# Output of a DFT surrogate (not simulated directly)

ML-r2SCAN+rVV10 and r2SCAN run on KCuZnSiTe4 [I-4] finished: piezoelectric voltage constant g_33 maximized over crystal orientation = 35 mV m/N